Calculated results with some random noise added

[approximate HSE06] wurtzite GaN (P63mc), Al on Ga's site next to C on N's site (remark: the host may rearrange around C_N(+3)): binding energy E_b (energy released on pairing) for (Al_Ga-C_N)^3+ formed from Al_Ga^0 + C_N^3+ = 0.04 eV
[approximate HSE06] BN (F-43m), Be on B's site next to a vacancy of B (remark: Be_B–v_B can rearrange into a lower defect): binding energy E_b (energy released on pairing) for (Be_B-V_B)^1- formed from Be_B^1- + V_B^0 = -0.06 eV
[approximate HSE06] monoclinic zirconium(IV) oxide, Ta-Ga pair (Ta_Zr–Ga_Zr): binding energy E_b (energy released on pairing) for (Ga_Zr-Ta_Zr)^1+ formed from Ga_Zr^0 + Ta_Zr^1+ = 0.08 eV
[approximate HSE06] calcium difluoride (CaF2) (Fm-3m), Y-La pair (Y_Ca–La_Ca) (remark: the host may rearrange around La_Ca–Y_Ca(0)): (1+/0) defect level above the top of the valence band = 7.88 eV
[approximate HSE06] elemental silicon-I, Fe-Au pair (Fe_i–Au_Si): (1+/0) defect level above the top of the valence band = 0.24 eV
[approximate HSE06] monoclinic gallium sesquioxide, Sn-Fe pair (Sn_Ga–Fe_Ga): binding energy E_b (energy released on pairing) for neutral pair from neutral constituents = 1.22 eV
[approximate HSE06] 2H-aluminium nitride, vacancy-S pair (V_Al–S_N) (remark: S_N–v_Al can rearrange into a lower defect; v_Al can rearrange into a lower defect): binding energy E_b (energy released on pairing) for (S_N-V_Al)^1+ formed from S_N^1+ + V_Al^0 = 2.4 eV
[approximate HSE06] carbon (C) (Fd-3m), migration of the N interstitial, diamond-cubic, neutral charge state, unpaired electrons: 1: 3D migration barrier = 1.68 eV